Machine-learning estimates, not calculations

ML-HSE06 run on 4H-SiC, Ge_Si-Lu_C complex (remark: shallow levels aren't counted) finished: transition level above valence band (+1/0) = 1.53 eV
ML-estimated HSE06 run on CuAu-I ordered InGaAs2, Ni atom at an interstitial site beside C in place of one As atom, an ordered alloy (remark: shallow levels aren't counted) finished: transition level below conduction band (0/-1) = 0.2 eV
surrogate HSE06 run on wurtzite GaN, nearest-neighbor pair of a Fe atom at an interstitial site and Sc at a Ga site finished: binding energy for E_F pinned at the valence band's top = 0.22 eV
ML-HSE06 run on monoclinic ZrO2 (space group P21/c), C_Zr-Sc_Zr complex finished: binding energy (positive if they attract) (C_Zr(-2) + Sc_Zr(-1) → C_Zr–Sc_Zr(-3)) = -0.08 eV
ML-predicted r2SCAN run on W, Na_W bound to a nearest-neighbour W vacancy, bcc finished: migration barrier = 1.98 eV
ML-estimated HSE06 run on wurtzite ZnO (space group P63mc), P on O's site next to interstitial H (remark: shallow levels aren't counted) finished: transition level for +2/+1 relative to the VBM = 0.45 eV
ML-HSE06 run on β-Ga2O3 (space group C2/m), nearest-neighbor pair of I replacing an O atom and Fe on the Ga site finished: neutral binding energy = 1.25 eV
ML-estimated r2SCAN run on hexagonal La2O3, Zr atom at an interstitial site [+2] finished: migration barrier = 1.86 eV
surrogate HSE06 run on β-Si3N4, Ge_Si-In_Si complex finished: Fermi-level-dependent binding energy at the valence band's top = -0.04 eV
surrogate HSE06 run on α-Al2O3, Be at an Al site next to C on the O site (remark: shallow levels aren't counted) finished: transition level below conduction band (-2/-3) = 2.7 eV
ML-predicted HSE06 run on cubic Sc2O3 (space group Ia-3), vacancy on the Sc sublattice adjacent to a vacant Sc site (remark: shallow levels aren't counted) finished: transition level for -4/-6 relative to the VBM = 2.72 eV
estimated HSE06 run on Hf0.5Zr0.5O2 in hafnia's polar orthorhombic form, with Hf and Zr in alternate (001) planes, one Zn atom in place of a host Zr atom as a nearest neighbour of a single Zn atom replacing Zr finished: pair binding energy (Zn_Zr(0) + Zn_Zr(+1) → Zn_Zr–Zn_Zr(+1)) = 1.15 eV